In place of calculations or measurements, all entries below give a machine-learned model's estimate of what the named method would yield. Some random noise has been added.

The ML-estimated HSE06 value of the pairing energy (isolated neutral defects minus neutral pair, positive if bound) for the nearest-neighbour configuration of As on the Si sublattice and an interstitial Sc atom in silicon is 0.4 eV.
In the ML-estimated r2SCAN description of the Sn/Si(001) heterointerface hosting a substitutional Bi atom (remark: an idealized interface), the best-site segregation energy (interface minus semiconductor interior) is -1.58 eV.
According to ML-estimated HSE06, the interstitial trapping energy (energy before capture minus energy after, neutral charge states throughout) for a single Sc interstitial trapped by a cluster of two N substituted next to a vacancy in Si (Fd-3m) equals about 3.9 eV.
Property: pair binding energy; system: zinc-blende GaSb containing Ru substituting for Ga and the B interstitial as nearest neighbours (remark: all defects neutral); ML-estimated HSE06 value: 1.9 eV.
This section concerns N on the Si sublattice at an interface site in the RhSi/Si(110) stack (remark: an idealized interface), whose interface segregation energy (lowest-energy interface site minus semiconductor bulk site) in ML-estimated r2SCAN is about -1.77 eV.
With exchange and correlation described by ML-estimated r2SCAN, the interfacial dopant segregation energy for interstitial Pd at the interface between amorphous SiO1.22N0.52 and SiGe(001) (remark: an idealized interface; a learned potential made the glass) is -0.4 eV.
Question: For the Ta2Si/SiGe(001) heterointerface hosting a single W interstitial (remark: an idealized interface), what is the solute segregation energy (energy with the dopant at its preferred interface site less that with it in the semiconductor) in ML-estimated r2SCAN? Answer: -2.7 eV.
According to ML-estimated HSE06, the defect-pair binding energy for GaAs with a single H atom replacing As sitting right next to the B_i defect (remark: all defects neutral) equals 4.06 eV.
